Estimated by a model fitted to DFT

{"formula": "SrWO4(001) (I41/a)/ZnSe(110) (F-43m)", "xc": "ML-estimated r²SCAN+rVV10", "work of separation [J/m²]": 0.44}
{"formula": "P63/mmc Ho(10-10) on I4/mmm TiAl3(112)", "xc": "ML-estimated r²SCAN+rVV10", "work of separation [J/m²]": 2.61}
{"formula": "CaAl4O7(100) (C2/c)/Si3Ge(210) (P-4m2) [diamond structure (310)]", "xc": "ML-estimated r²SCAN+rVV10", "work of separation [J/m²]": 1.53}
{"formula": "Fm-3m ErSb(100) on Fm-3m SnTe(100)", "xc": "ML-estimated r²SCAN+rVV10", "remark": "this method failed a lab check: work of separation", "work of separation [J/m²]": 1.01}
{"formula": "Fm-3m VH2(110) on Pbcn W2C(010)", "xc": "ML-estimated r²SCAN+rVV10", "work of separation [J/m²]": 4.23}
{"formula": "ZrO2(101) (P42/nmc)/CuGaSe2(101) (I-42d)", "xc": "ML-estimated r²SCAN+rVV10", "work of separation [J/m²]": 0.62}
{"formula": "PdCu3(111) (Pm-3m)/Ta2C(0001) (P-3m1)", "xc": "ML-estimated r²SCAN+rVV10", "work of separation [J/m²]": 4.58}
{"formula": "V2B3(111) (Cmcm)/Sn(110) (I41/amd)", "xc": "ML-estimated r²SCAN+rVV10", "work of separation [J/m²]": 2.18}
{"formula": "Ir(111) on a TaSi2(10−11) substrate", "xc": "ML-estimated r²SCAN+rVV10", "remark": "this method has passed no lab check, and failed one on pairs that react", "work of separation [J/m²]": 4.57}
{"formula": "Pd3S(001) (Cmcm)/MgAu(110) (Pm-3m)", "xc": "ML-estimated r²SCAN+rVV10", "work of separation [J/m²]": 2.37}
{"formula": "NbAs2(20-1) (C2/m)/BaNiF6(11-20) (R-3m)", "xc": "ML-estimated r²SCAN+rVV10", "remark": "this method failed a lab check: work of separation", "work of separation [J/m²]": 1.23}
{"formula": "La2Pd2O5(100) (P42/m)/AlAs(110) (F-43m)", "xc": "ML-estimated r²SCAN+rVV10", "work of separation [J/m²]": 1.52}